Surrogate-model predictions

Within ML-predicted HSE06, Al on the Zr sublattice as a nearest neighbour of a single Fe atom replacing Zr in zircon, ZrSiO4 (remark: shallow levels aren't counted) is found to have a 0/-1 thermodynamic level (from VBM) of 1.14 eV.
Within estimated HSE06, a F_Sb substitution next to a Te_Sb substitution in zinc-blende GaSb (remark: shallow levels aren't counted) is found to have a +1/-1 ionization level above the VBM of 0.47 eV.
Within ML-predicted HSE06, the Zr_Al-Ni_i pair in α-Al2O3 (remark: shallow levels aren't counted) is found to have a +2/+1 level, VBM-referenced of 3.53 eV.
Within estimated HSE06, a complex of sulfur in place of one silicon atom and a lithium interstitial in SiGe, ordered as zinc blende (the real alloy is random) is found to have a binding energy (attraction positive) for S_Si(+1) + Li_i(+1) → S_Si–Li_i(+2) of -0.13 eV.
Within surrogate HSE06, Fe substituting for Ga with interstitial Ni as its nearest neighbour in zinc-blende GaP is found to have an equilibrium binding energy at mid-gap of 0.35 eV.
Within estimated HSE06, a Sn atom occupying a Si site next to Ta substituting for Si in diamond cubic Si (Fd-3m) is found to have a complex binding energy for total charge 0 of 0.08 eV.
Within ML-predicted HSE06, interstitial Na next to interstitial Na in wurtzite AlN is found to have a binding energy with pair and constituents neutral of 1.43 eV.
Hf at a site normally held by In adjacent to S on the O sublattice in bixbyite In2O3 was studied in surrogate HSE06, where its fixed-charge binding energy (q = +5) equals -1.37 eV.
Within estimated HSE06, the Ni_i defect paired with the Cr_i defect at nearest-neighbour distance in rutile GeO2 (P42/mnm) is found to have a binding energy (positive if they attract) (Fermi level at the valence band's top) of -1.65 eV.
Ta(Ga) diffusing via V(Ga) with charge -1 in GaAs (zinc-blende) was studied in surrogate r2SCAN, where its kinetic barrier to long-range diffusion equals 2.01 eV.
Within estimated HSE06, one Re atom in place of a host Si atom and C at a site normally held by Si on neighbouring sites in α-quartz SiO2 (remark: shallow levels aren't counted) is found to have a position of the 0/-1 level above the VBM of 5.9 eV.
Interstitial Mg in the +2 charge state in SiC (P63mc) (4H) was studied in ML-HSE06, where its energy barrier for diffusion (excluding formation) equals 2.49 eV.